Y4MgBi3 [Im-3m]; ML-PBEsol; elastic shear modulus 26.4 GPa
Au4Pd2Sc [I4/mmm]; ML-r2SCAN; elastic shear modulus 40.1 GPa
SrK2Se2 [Pnma]; ML-r2SCAN; elastic shear modulus 9.1 GPa
BiB4N4 [R-3m]; ML-HSE06; elastic shear modulus 65 GPa
SnFe8Ta3 [P3m1]; ML-r2SCAN; elastic shear modulus 92 GPa
Ba2SmNbO6 [P21/c]; ML-r2SCAN; elastic shear modulus 65 GPa
V3Mn2O8 [P63]; ML-r²SCAN+U; elastic shear modulus 48.9 GPa
InMoTi2Sc2 [P4/mmm]; ML-r2SCAN; elastic shear modulus 41.6 GPa
Fe9B2As4 [I-42m]; ML-r2SCAN; elastic shear modulus 58 GPa
Np2CaRb3O9 [P-3m1]; ML-r2SCAN; elastic shear modulus 49 GPa
Be2Ge2As3P [C2]; ML-r²SCAN+rVV10; elastic shear modulus 62 GPa
Mg5Mn24 [P21/m]; ML-r2SCAN; elastic shear modulus 45.0 GPa
VZrO4F [C2/m]; ML-r2SCAN; elastic shear modulus 42.5 GPa
IrAg6V4Ca3O17 [R-3]; ML-r²SCAN+U; elastic shear modulus 23.8 GPa
Cd6V4Nb2C3 [P-3m1]; ML-r2SCAN; elastic shear modulus 63 GPa
Sn2NaRbAs2 [P3m1]; ML-r²SCAN+rVV10; elastic shear modulus 19.7 GPa